Rough figures, taken from calculations and perturbed at random

Crystal	Symmetry	System	Method	Remark	Result
diamond cubic Si	Fd-3m	Au on Si's site next to interstitial C	approximate HSE06	Au_Si–C_i can rearrange into a lower defect	binding energy (positive if they attract) (between neutral defects) 1.78 eV
4H-SiC	P63mc	Al on Si's site next to Be on Si's site	approximate HSE06	-	binding energy (positive if they attract) (Fermi level at the conduction band's bottom) -0.49 eV
m-HfO2	-	complex formed by La incorporated on the Hf sublattice and Ta incorporated on the Hf sublattice	approximate HSE06	-	binding energy (positive if they attract) (La_Hf(-1) + Ta_Hf(0) → La_Hf–Ta_Hf(-1)) 0.33 eV
β-Si3N4	-	complex formed by C incorporated on the N sublattice and O incorporated on the N sublattice	approximate HSE06	-	binding energy (positive if they attract) (C_N(+1) + O_N(+1) → C_N–O_N(+2)) -0.5 eV
ordered Hf0.5Zr0.5O2	Pc	complex formed by Ga incorporated on the Hf sublattice and Y incorporated on the Hf sublattice, modeled as an ordered alloy	approximate HSE06	the host may rearrange around Ga_Hf–Y_Hf(+2); the host may rearrange around Ga_Hf(+1); the host may rearrange around Y_Hf(+1)	binding energy (positive if they attract) (Ga_Hf(+1) + Y_Hf(+1) → Ga_Hf–Y_Hf(+2)) 0.91 eV
wurtzite AlN	P63mc	complex formed by Li incorporated on the Al sublattice and Zn incorporated on the Al sublattice	approximate HSE06	-	binding energy (positive if they attract) (Li_Al(0) + Zn_Al(-1) → Li_Al–Zn_Al(-1)) -0.31 eV
Al2O3	C2/m	Zn migration by the vacancy mechanism, θ-phase, on Al's site, paired with a vacancy of Al, charge -4	approximate HSE06	The guest and the vacancy have formal charges of one sign, so they may repel, and be kept together only by the definition	migration barrier (along [0 1 0]) 2.2 eV
InGaZnO4	P2/m	complex formed by Mg incorporated on the Zn sublattice and an interstitial F atom, modeled as an ordered alloy	approximate HSE06	Mg_Zn–F_i can rearrange into a lower defect; F_i can rearrange into a lower defect	binding energy (positive if they attract) (between neutral defects) -0.44 eV
wurtzite GaN	-	complex formed by As incorporated on the N sublattice and a Ga self-interstitial	approximate HSE06	-	binding energy (positive if they attract) (between neutral defects) 0.1 eV
zinc-blende InP	F-43m	S on P's site next to Si on In's site	approximate HSE06	-	binding energy (positive if they attract) (between neutral defects) -0.61 eV
quartz (SiO2)	P3221	complex formed by F incorporated on the O sublattice and a vacancy on the O sublattice	approximate HSE06	-	transition level above valence band (+1/0) 4.64 eV
monoclinic ZrO2	P21/c	La on Zr's site next to La on Zr's site	approximate HSE06	-	binding energy (positive if they attract) (La_Zr(-1) + La_Zr(-1) → La_Zr–La_Zr(-2)) 0.28 eV
cubic Y2O3	-	Al incorporated on the Y sublattice	approximate HSE06	-	transition level above valence band (+2/+1) 0.36 eV
HfSiO4	I41/amd	P on Si's site next to Ti on Hf's site	approximate HSE06	-	transition level above valence band (+1/0) 3.49 eV
zincblende GaAs	F-43m	complex formed by Se incorporated on the As sublattice and Zn incorporated on the Ga sublattice	approximate HSE06	-	binding energy (positive if they attract) (between neutral defects) 1.46 eV
hexagonal La2O3	-	complex formed by F incorporated on the O sublattice and Sr incorporated on the La sublattice	approximate HSE06	a level of F_O(0) may be missing	binding energy (positive if they attract) (between neutral defects) 4.38 eV
bixbyite In2O3	-	complex formed by Ga incorporated on the In sublattice and Ti incorporated on the In sublattice	approximate HSE06	-	transition level above valence band (+2/+1) 0.45 eV
β-Ga2O3	C2/m	Mg on Ga's site next to Sn on Ga's site	approximate HSE06	-	binding energy (positive if they attract) (Mg_Ga(-1) + Sn_Ga(+1) → Mg_Ga–Sn_Ga(0)) 0.48 eV
rhombohedral perovskite LaAlO3	-	Sr incorporated on the La sublattice	approximate HSE06	-	transition level below conduction band (+1/0) 5.36 eV